Estimated by a model fitted to DFT

Q: What does ML-predicted r2SCAN+rVV10 give for rhombohedral TlBiS2 (10-14) with a cubic Fe3O4 (110) overlayer (remark: this method failed a lab check: work of separation)?
A: The W_sep is 1.02 J m⁻².

Q: What does ML-predicted r2SCAN+rVV10 give for hexagonal MgTe (10-10) with a tetragonal TiSb2 (110) overlayer (remark: this method failed a lab check: work of separation)?
A: The W_sep is 0.66 J m⁻².

Q: What does ML-predicted r2SCAN+rVV10 give for cubic Nb3Ge (110) with an orthorhombic SrSn (010) overlayer?
A: The W_sep is 1.54 J m⁻².

Q: What does ML-predicted r2SCAN+rVV10 give for hexagonal Al5C3N (0001) with a cubic Ge (111) overlayer?
A: The W_sep is 0.89 J m⁻².